Output of a DFT surrogate for possibly hypothetical materials (not first-principles results)

With ML-r2SCAN, we obtain for a dilute solid solution of selenium in fcc palladium a dissolution energy from the elemental solute of -0.06 eV.
Calculations on Al on Zn's site in MgCdZn2Se4 (space group I-42m) (in the growth that favours it most) with ML-r2SCAN+rVV10 with HSE06 band edges (remark: further charges may be stable) yield a formation energy (EF = Eg/2) of -0.39 eV.